Values estimated by a neural network for real and hypothetical materials (not simulated directly).

Crystal  Theory  Remark  Density [g/cm³]
non-crystalline Sn0.61Ge0.23In0.16O1.92  ML-r2SCAN+rVV10  a learned potential made the glass  6.2
non-crystalline Hf0.78Sr0.22O1.78  ML-r2SCAN+rVV10  a learned potential made the glass  8.3